# Values estimated by a neural network for possibly hypothetical materials (not first-principles results)

Q: What does ML-r²SCAN give for LuSi on GaAs(001)?
A: The interfacial energy per unit area (γ_int) is -0.28 J/m².

Q: What does ML-r2SCAN+rVV10 give for amorphous Zr62Al38 oxide (remark: a learned potential made the glass)?
A: The E-modulus is 145 GPa.

Task: estimate the ML-HSE06 + SOC result for In0.3125Al0.5Ga0.1875As/In0.3125Ga0.6875As0.8125P0.1875 on GaAs(001) (remark: this method failed a lab check).
Answer: barrier height for holes going from In0.3125Al0.5Ga0.1875As to In0.3125Ga0.6875As0.8125P0.1875 -0.18 eV

Q: What does ML-r2SCAN+rVV10 give for W2Zn3Ca3O12 (P-1, No. 2)?
A: The bulk elastic modulus is 136 GPa.

Q: What does ML-r²SCAN give for the crystalline Ta3NbN4/HfO2 interface, interfacial oxygen 4.5 nm⁻² (remark: a learned potential made the glass)?
A: The W_sep (unrelaxed) is 4.82 J/m².

Q: What does ML-r²SCAN give for Mn3C (Cmcm) (remark: without LO-TO splitting)?
A: The ω_max(Γ) is 582 cm-1.

Task: estimate the ML-r2SCAN on a learned potential's paths result for Ra migration by the interstitial mechanism in RaRu2O6 (P-31m) (charge: 2, path: the easiest).
Answer: diffusion barrier 0.78 eV

Q: What does ML-r2SCAN with HSE06 band edges give for F on the O site (FO) in PbGe12Si11O48 (C2, No. 5) (remark: further charges may be stable)?
A: The (+1/0) level relative to the valence band maximum is 3.19 eV.

Q: What does ML-r²SCAN give for the (101) surface of BaTi2O5 (C2)?
A: The VBM depth below vacuum is 5.57 eV.

Q: What does ML-HSE give for MgSe (P42/mnm)?
A: The estimated bandgap is 3.58 eV.

Q: What does ML-r²SCAN give for the BaCu/ZrO2 interface, interfacial oxygen 4.5 nm⁻² (remark: a learned potential made the glass; this method failed a lab check)?
A: The effective work function (EWF) is 3.53 eV.

Task: estimate the ML-r2SCAN+rVV10 result for the (110) surface of PbSi3S8 (I-42d).
Answer: VBM depth below vacuum 6.06 eV

Q: What does ML-r2SCAN+rVV10 with HSE06 band edges give for monoclinic ScTaO4(010) covered by tetragonal TaMoN(001) (remark: this method failed a lab check)?
A: The n-SBH is 0.91 eV.

Task: estimate the ML-HSE result for Sn5P6O24 (R-3, No. 148).
Answer: estimated bandgap 5.25 eV

Task: estimate the ML-r2SCAN+rVV10 result for Rb2HgCd2Te4 (Ibam).
Answer: conduction-band effective mass 0.272 m0

Task: estimate the ML-r2SCAN with HSE06 band edges result for the Sn vacancy (VSn) in Sn2Er2O7 (Fd-3m, No. 227) (remark: further charges may be stable; 4f levels left out).
Answer: acceptor ionization energy (0/-1) 1.94 eV

Q: What does ML-HSE give for VBeLiO4 (I-4, No. 82)?
A: The high-frequency dielectric constant ε∞ is 3.12.

Task: estimate the ML-r²SCAN result for the (10-11) surface of NbCr2C2 (P-3m1).
Answer: surface formation energy 1.96 J/m²

Task: estimate the ML model of the study of adsorption in HSE06 (starting from r2SCAN's structures) result for the (111) surface of Ti3GeO8 (C222).
Answer: HSE06 adsorption energy of OH 1.95 eV

Q: What does ML-r2SCAN+U give for CrFr2F5 (P4/mmm, No. 123) (remark: without LO-TO splitting)?
A: The ω_max(Γ) is 556 cm-1.

Q: What does ML-r2SCAN+rVV10 give for LiTb2RuO6 (P21/c) (remark: 4f levels left out)?
A: The estimated bandgap is 1.31 eV.

Task: estimate the ML-HSE06 + SOC result for the interface of Mg0.125Zn0.875Te with GaSb, pseudomorphic on GaSb(001) (remark: this method failed a lab check).
Answer: barrier height for holes going from Zn0.875Mg0.125Te to GaSb -0.83 eV

Task: estimate the ML-r2SCAN+rVV10 result for amorphous Zr46P32Ge22 oxide (remark: a learned potential made the glass).
Answer: formation energy per atom (E_form) -2.86 eV/atom

Q: What does ML-r²SCAN give for TiGa2IrSc3Ge2 (Amm2, No. 38)?
A: The bulk elastic modulus is 120 GPa.

Q: What does ML-r²SCAN give for Er6CP2S3 (C2/m)?
A: The plasma energy is 4.38 eV.

Q: What does ML-HSE06 + SOC give for the interface of MgTe0.75Se0.25 with GaSb0.8125As0.1875, pseudomorphic on InAs(001) (remark: this method failed a lab check)?
A: The barrier height for electrons going from MgSe0.25Te0.75 to GaAs0.1875Sb0.8125 is -0.85 eV.

Task: estimate the ML-r2SCAN+rVV10 result for an IrSrBa3(010) slab (Cc, No. 9).
Answer: surface formation energy 0.36 J/m²

Q: What does ML-r2SCAN+rVV10 give for Ga-In-Zn-O glass (cation ratio Ga:In:Zn = 52:41:7) (remark: a learned potential made the glass)?
A: The formation energy per atom (E_form) is -1.88 eV/atom.

Task: estimate the ML-r2SCAN+U, with HSE06's ε∞ result for FeCa3Ge2O8 (Pmc21, No. 26).
Answer: ε(0) 9.3

Task: estimate the ML-r²SCAN result for In16As15N (I-43m, No. 217).
Answer: estimated bandgap 0.00 eV

Task: estimate the ML-r²SCAN result for an Al3Sc9Cl2(10-10) slab (P-3m1, No. 164).
Answer: surface formation energy 1.08 J/m²

Task: estimate the ML-r2SCAN with HSE06 band edges result for the Sr self-interstitial (Sr_i) in Ta2Sr4O9 (P63/m, No. 176) (in the growth limit that most favours this defect) (remark: further charges may be stable).
Answer: defect formation energy at mid-gap -0.48 eV